CaCdSb2F10 (space group P1) by ML-r2SCAN → ionic contribution to the dielectric constant 9.3
PdRb2H4 (space group P4_2/mnm, tetragonal) by ML-r2SCAN+rVV10 → modulus of elasticity 18.7 GPa